Estimates from a network trained on simulations for real and hypothetical materials:

We ran ML-r²SCAN+rVV10 and r²SCAN on BaAgScTe3 (#63) and found that its intensity of the strongest IR band is 575 km/mol.
We ran ML-r2SCAN on BiGa(BO3)2 (C2) and found that its intensity of the strongest IR band is 2587 km/mol.